Surrogate-model predictions for real and hypothetical materials (not first-principles results):

When a (0 1 0)-oriented surface of molybdenum oxide MoO3 [P21/c] (from the bulk band edges) is calculated with ML-DFT (r2SCAN), the ionization energy is 8.41 eV.
When tetragonal Cu2HgSiTe4 (110) with a rhombohedral MoS2 (0001) overlayer is calculated with ML-r²SCAN+rVV10 with HSE06 band edges, the valence offset (film less substrate) is -0.62 eV.
When the sodium zinc selenide Na2ZnSe2 [Ibam] is calculated with ML-hybrid DFT (HSE06), the predicted band gap is 2.94 eV.
When a (0 1 0)-oriented surface of Zr-Pt-Cd compound Zr2Pt2Cd [Cmmm] is calculated with an ML model of the study of adsorption in HSE06 (starting from r²SCAN's structures), the adsorption energy of Cl by HSE06 is -1.93 eV.
When a (1 3 1)-oriented surface of Ni-Ru-Rh compound Ni2RuRh3 [Fddd] is calculated with ML-DFT (r2SCAN), the surface energy is 2.24 J/m².
We ran ML-r²SCAN+rVV10 on the zirconium tantalum sulfide ZrTaS4 [P2/m] and found that its plasma frequency is 3.63 eV.
When the yttrium zinc carbide Y6Zn2C [C2/m] is calculated with ML-r²SCAN+rVV10, the formation energy is -0.30 eV per atom.
When BaSr2(P2O7)2 [P2/m] is calculated with ML-hybrid DFT (HSE06), the electronic permittivity is 2.48.
We ran ML-r²SCAN+rVV10 on orthorhombic FeP2 (010) on top of cubic Sc2O3 (110) (remark: this method failed a lab check) and found that its work of separation is 0.96 J/m².
When ML BiOI/Ti3C2Cl2 is calculated with ML-r²SCAN+rVV10 with HSE06 band edges (remark: this method failed a lab check), the electron barrier is -0.11 eV.
We ran ML-DFT (r2SCAN) on the (111) surface of MgB2C2 [Cmce] (from the bulk band edges) and found that its ionization energy is 4.63 eV.
We ran an ML model of a learned potential on amorphous Al46Si45Sr9 oxide and found that its density is 2.68 g/cm³.
When antisite Hg on the Se sublattice (Hg_Se) in HgWAsPSe2 [P3m1] is calculated with ML-r²SCAN+rVV10 with HSE06 band edges (remark: further charges may be stable), the transition level above valence band (+1/0) is 0.40 eV.
When cubic Si (110) on top of orthorhombic K2S3 (010) is calculated with ML-r²SCAN+rVV10 (remark: this method failed a lab check), the work of separation is 1.19 J/m².
We ran ML-r²SCAN+rVV10 on the (221) surface of Ho3InS6 [Cmc21] and found that its surface energy is 0.77 J/m².
When amorphous Sb13Ga16As31S40 is calculated with an ML model of a learned potential, the density is 4.10 g/cm³.
We ran ML-r²SCAN+rVV10 on amorphous P17In26Te57 (remark: a learned potential made the glass) and found that its formation energy is -0.15 eV/atom.
When orthorhombic YCuS2 (101) on top of monoclinic Y2Si2O7 (010) is calculated with ML-r²SCAN+rVV10 (remark: this method failed a lab check), the work of separation is 1.11 J/m².
We ran ML-DFT (r2SCAN) on the ZrVSi/ZnTe (001) contact and found that its interface energy is 0.32 J/m².
When an AgPt gate on a-HfO2 is calculated with ML-DFT (r2SCAN) (remark: a learned potential made the glass), the unrelaxed work of separation is 0.93 J/m².
We ran ML-DFT (r2SCAN) on an isolated Bi solute atom in Fe [Fm-3m] and found that its heat of solution from its element is 2.58 eV.
We ran ML-DFT (r2SCAN) on Mg3Al6ZnInSn3Ge4 [P-62m] and found that its formation energy is 0.01 eV per atom.
We ran ML-DFT (r2SCAN) on Hf2TeO6 [C2/c] (remark: without LO-TO splitting) and found that its highest zone-center phonon is 783 cm⁻¹.
When Li14TlHg10Sb2Br31 [I4/m] is calculated with ML-r²SCAN+rVV10, the electron effective mass is 0.70 electron masses.
When the (001) surface of MnTc2Si [P4/mmm] is calculated with ML-DFT (r2SCAN), the work function is 4.61 eV.
We ran ML-hybrid DFT (HSE06) on BaP2O2(BO3) [Pbam] and found that its predicted band gap is 3.43 eV.
When La3Zn3Ge [Imm2] is calculated with ML-DFT (r2SCAN), the phonon-limited resistivity at 300 K is 171 μΩ cm.
We ran ML-RPBE on a (10-14)-oriented surface of Co-Ir-Pd compound CoIr2Pd [R-3m] and found that its adsorption energy of Cl by RPBE is -0.76 eV.
When Te23Hf8Ti2.3O66.7 glass is calculated with ML-r²SCAN+rVV10 (remark: a learned potential made the glass), the density is 6.08 g/cm³.
When Ta6W5Ru [Immm] is calculated with ML-DFT (r2SCAN), the shear modulus is 105 GPa.
When the TlSiSe3 bilayer is calculated with ML-r²SCAN+rVV10 (remark: this method failed a lab check), the work of separation is 0.280 J/m².
We ran ML-r²SCAN+rVV10 on monolayer ZrSe2 on TiN(110) and found that its unrelaxed work of separation is 1.49 J/m².